Estimates, from a fitted model

# ML-estimated band gap [electron volts]; ML-estimated mean atomic volume [Å³]; ML-estimated melting point [K]
CsSbTe$_{0.2}$S$_{1.8}$ = 1.95, 33.3, 848
AuSnCsS$_3$ = 2.44, 29.7, 907
Bi$_9$Mn$_2$Sr$_3$K$_3$S$_{22}$ = 1.10, 25.6, 1108
AlHg$_2$AgSe$_4$ (I-42m, No. 121) = 0.94, 26.0, 1125
TaLaBa$_4$O$_8$ = 4.16, 17.74, 2165
TaHoSr$_2$O$_6$ = 4.62, 14.06, 2856
Cs0.8Rb0.2Cl = 7.92, 35.6, 886
CuIn$_5$Cd$_4$KSe$_{13}$ = 1.55, 28.1, 1122
Ba$_3$Gd$_2$P$_4$Se$_{16}$ = 2.28, 28.1, 1196
Sr7(SnS3)5 = 2.02, 25.3, 1286
KReSe$_{0.2}$O$_{3.8}$ = 3.25, 17.27, 829
Ru$_2$Bi$_2$SeS$_{10}$ = 0.85, 21.1, 985
CeGaO3 = 2.53, 11.80, 2050
Ga5Sb3Te3 = 0.94, 29.1, 1004
Nd$_4$Ge$_3$Te$_{12}$ = 0.49, 30.8, 1252
In$_{1.98}$Ge$_{0.02}$O$_3$ = 3.44, 12.82, 2063
CaSb$_{4.97}$P$_{0.03}$ = 0.44, 30.0, 812
Gd2MoS3O12 (P-1) = 3.19, 13.28, 1031
CuIn$_{0.27}$Ga$_{0.73}$S$_{1.69}$Se$_{0.31}$ = 1.93, 19.87, 1330
K2Hg3Ge1.9Ga0.1S8 = 2.65, 25.7, 898
Dy$_2$S$_4$Sr = 2.92, 24.1, 1951
Zr$_{0.1}$CdGeP$_{1.9}$ (I-42d, No. 122) = 1.65, 22.4, 1064
SnPdAg$_2$Se$_4$ (I-4, No. 82) = 0.75, 25.1, 906
Co0.02Cu0.98AgO2 = 0.96, 11.91, 989
CsHf$_{1.03}$W$_{0.97}$O$_6$ = 3.59, 15.90, 1826
Cu$_4$O$_7$ = 0.94, 10.17, 1067
CdS0.19Te0.81 = 1.46, 31.6, 1321
CeSr1.84Ba0.16H7Pd = 1.52, 13.53, 1192
Ca$_{0.06}$Sr$_{2.94}$N$_{0.92}$O$_{0.06}$Sb = 1.18, 27.7, 1728
KN4.9O0.1H5 = 3.93, 10.59, 398
InSiAgSe$_4$ = 2.17, 25.5, 1080
GdRb$_{2.4}$H$_{0.6}$O$_3$ = 4.17, 19.69, 1115